Estimates only: a machine-learned model predicted what each named method would give, and no value below is a calculation or measurement. Some random noise has been added.

In the case of a single Nb interstitial where EuSi<sub>2</sub> meets Ge(110) (remark: an idealized interface), the interfacial segregation energy from estimated DFT-r2SCAN is -4.32 eV.
For a system consisting of Ge substituting for Si at the Si(111) face beneath a layer of Ti<sub>3</sub>Ga (relaxed from COD 1523233) (remark: an idealized interface), the estimated DFT-r2SCAN interface segregation energy (lowest-energy interface site minus semiconductor bulk site) is -0.2 eV.
System: P substituting for Ge sitting between the V<sub>3</sub>Ge film and the Ge(110) surface (remark: an idealized interface); functional: estimated DFT-r2SCAN; best-site segregation energy: -2.5 eV.
For reference, the estimated DFT-r2SCAN segregation energy per atom (most stable interface position minus a position inside the semiconductor) for one Sb atom in place of a host Si atom at the interface of Si(001) with an overlayer of Os (hcp) (remark: an idealized interface) is -1.5 eV.
The estimated DFT-r2SCAN value of the best-site segregation energy for Y<sub>3</sub>Ge<sub>5</sub> (AlB2 type with ordered vacancies) on Si(111) with the Be-on-Si substitution at the interface (remark: an idealized interface) is about -1.5 eV.
For the interface segregation energy (lowest-energy interface site minus semiconductor bulk site) of Al<sub>2</sub>O<sub>3</sub> on Si(001) with substitutional Mg on the Si site at the interface (remark: an idealized interface; a learned potential made the glass), estimated DFT-r2SCAN yields -2.65 eV.
For the YGa<sub>6</sub> (relaxed from COD 1523759)/SiGe(110) heterointerface hosting the O_i defect (remark: an idealized interface), the estimated DFT-r2SCAN best-site segregation energy is -1.5 eV.
When the Eu/SiGe(001) interface with one vanadium atom in an interstitial position (remark: an idealized interface) is treated with estimated DFT-r2SCAN, the interfacial segregation energy (energy at the preferred interface site, taking the semiconductor interior as zero) is -2.4 eV.
With exchange and correlation described by estimated DFT-r2SCAN, the bulk-to-interface transfer energy (dopant energy at the best interface site minus that in the semiconductor) for an extra Ta atom between lattice sites in the interfacial region of BaGe<sub>6</sub>/Si(110) (remark: an idealized interface) is -1.1 eV.
For the interface segregation energy (referenced to the dopant inside the semiconductor, negative if the best interface site attracts it) of Ti<sub>2</sub>Cu<sub>3</sub> on Si(001) with the Cr interstitial at the interface (remark: an idealized interface), estimated DFT-r2SCAN yields about -3.1 eV.
With exchange and correlation described by estimated DFT-r2SCAN, the segregation energy (negative when the best interface site is more stable than a site inside the semiconductor) for the Nb_i defect at the SiGe(110) face beneath a layer of V<sub>3</sub>Ge (remark: an idealized interface) is -2.6 eV.
The short answer is that the estimated DFT-r2SCAN segregation energy for the S_i defect where ErBi meets Si(111) (remark: an idealized interface) is -3.74 eV.
Result for the Sn_Ge substitutional defect at the plane of contact between ZrRh<sub>3</sub> and Ge(110) (remark: an idealized interface), estimated DFT-r2SCAN level, dopant segregation energy (positive if the dopant prefers the semiconductor interior to every interface site): -0.2 eV.
